Estimates, from a fitted model

compound | ML-estimated highest phonon frequency [cm-1]
Cs12Mg3Zn3P8 | 410
ScB4O6 | 1500
V3SiCO4F7 | 1300
VH4BrO4 | 3300
ZnSe2I | 250
LiNa3(IrO3)2 (space group C2/m) | 630
CsGdIn4Hg2S10 | 370
Co6DyHO13S | 1400